Machine-learning estimates for known or invented materials (not simulated directly)

ML-r²SCAN+rVV10 with HSE06 band edges run on cubic AgBr(110) on top of orthorhombic Ag₂GeO₃(001) finished: barrier height for holes going from AgBr to Ag₂GeO₃ = -0.01 eV
ML-r²SCAN+rVV10 with HSE06 band edges run on tetragonal CuBSe₂(110) on top of cubic FeSi(110) finished: barrier height for holes going from CuBSe₂ to FeSi = -0.07 eV
ML-r²SCAN+rVV10 with HSE06 band edges run on antifluorite Na₂O(110) on top of α-Ge₃N₄(101̄0) finished: barrier height for holes going from Na₂O to Ge₃N₄ = -0.51 eV
ML-r²SCAN+rVV10 with HSE06 band edges run on cubic MgAl₂O₄(100) on top of orthorhombic CsS(011) finished: barrier height for holes going from MgAl₂O₄ to CsS = -3.54 eV